ML-r2SCAN predicts that a (110) slab of magnesium rhodium antimonide (MgRhSb) (F-43m, #216) has an energy of nitrogen adsorption with the regularized-restored SCAN (r²SCAN) functional of 0.58 eV.
an ML model of the study of adsorption in HSE06 (starting from r2SCAN's structures) predicts that a (010) slab of LaNb2CuO4Br2 (Cccm, #66) has a CO adsorption energy (HSE06) of -0.34 eV.
an ML model of the study of adsorption in HSE06+D4 (starting from r2SCAN's structures) gives a (10-1) slab of Sr6Ge2N (P2_1/c, #14) a H adsorption energy (HSE06+D4) of -0.89 eV.
ML-r2SCAN predicts that a (001) slab of Fe3Ir intermetallic (P4/mmm, #123) has an energy of oxygen adsorption with the regularized-restored SCAN (r²SCAN) functional of -1.00 eV.
an ML model of the study of adsorption in HSE06+D4 (starting from r2SCAN's structures) gives a (001) slab of Ta2Pt3 intermetallic (Immm, #71) a HSE06-D4 adsorption energy of NH3 of -1.13 eV.
an ML model of the study of adsorption in HSE06 (starting from r2SCAN's structures) predicts that a (121) slab of nickel sulfide (NiS) (P4_2/m, #84) has a hybrid-DFT (HSE06) adsorption energy for *S of 0.16 eV.
an ML model of the study of adsorption in HSE06 (starting from r2SCAN's structures) gives a (10-1) slab of bismuth lanthanum selenide (BiLaSe3) (P2_1/m, #11) a hybrid-DFT (HSE06) adsorption energy for *F of 0.39 eV.
an ML model of the study of adsorption in HSE06+D4 (starting from r2SCAN's structures) gives a (11-20) slab of platinum tin selenide (Pt6SnSe2) (P-6, #174) an O adsorption energy (HSE06+D4) of 1.60 eV.
ML-RPBE gives a (11-20) slab of Li7CaZn intermetallic (P3m1, #156) a RPBE adsorption energy of CO of -1.00 eV.
ML-r2SCAN predicts that the (101) surface of CuSb2As (P4mm) has an energy of oxygen adsorption with the regularized-restored SCAN (r²SCAN) functional of 0.61 eV.
ML-r2SCAN gives a (110) slab of Sc12Ni6Bi intermetallic (Im-3, #204) an energy of oxygen adsorption with the regularized-restored SCAN (r²SCAN) functional of -3.73 eV.
an ML model of the study of adsorption in HSE06+D4 (starting from r2SCAN's structures) predicts that a (20-1) slab of Mg2CrIn5Os3 intermetallic (Pm, #6) has a HSE06-D4 adsorption energy of H2O of -0.75 eV.
an ML model of the study of adsorption in HSE06+D4 (starting from r2SCAN's structures) predicts that a (001) slab of CuAl3P2S2 (P-4m2, #115) has a F adsorption energy (HSE06+D4) of 0.94 eV.
an ML model of the study of adsorption in HSE06 (starting from r2SCAN's structures) predicts that a (0001) slab of Sr7Ga intermetallic (P-6m2, #187) has a hybrid-DFT (HSE06) adsorption energy for *Cl of -3.03 eV.
an ML model of the study of adsorption in HSE06 (starting from r2SCAN's structures) predicts that a (001) slab of Mg4Ta6Mo6Ge2C9 (C2/m, #12) has a hybrid-DFT (HSE06) adsorption energy for *O of -0.53 eV.
an ML model of the study of adsorption in HSE06 (starting from r2SCAN's structures) predicts that the (11-20) surface of MgZnSe2 (R3m) has a hybrid-DFT (HSE06) adsorption energy for *H of 1.77 eV.
an ML model of the study of adsorption in HSE06 (starting from r2SCAN+rVV10's structures) gives the (001) surface of SrMg6In2 (P4/mmm) a CO adsorption energy (HSE06) of -0.59 eV.
an ML model of the study of adsorption in HSE06 (starting from r2SCAN's structures) predicts that a (101) slab of yttrium zirconium nitride (YZr4N4) (I4/m, #87) has an OH adsorption energy (HSE06) of -2.43 eV.
ML-RPBE gives a (100) slab of NaLiRh5CuAu4In20 (Cm, #8) a RPBE adsorption energy of COOH of -0.72 eV.
ML-RPBE gives the (301) surface of Au8Sb (I4/mmm) a RPBE adsorption energy of OH of 0.84 eV.
an ML model of the study of adsorption in HSE06+D4 (starting from r2SCAN's structures) gives a (110) slab of FeCu intermetallic (Pm-3m, #221) a HSE06-D4 adsorption energy of CO of -1.75 eV.
ML-r2SCAN predicts that a (01-18) slab of platinum boride (Pt4B) (R-3m, #166) has an energy of hydrogen adsorption with the regularized-restored SCAN (r²SCAN) functional of -0.67 eV.
ML-RPBE gives a (221) slab of Mg4RhGa intermetallic (Cmcm, #63) a RPBE adsorption energy of CO of -1.10 eV.
ML-RPBE gives a (10-11) slab of Y5AlBi2 intermetallic (P321, #150) a RPBE ΔE_ads(*N) of -2.58 eV.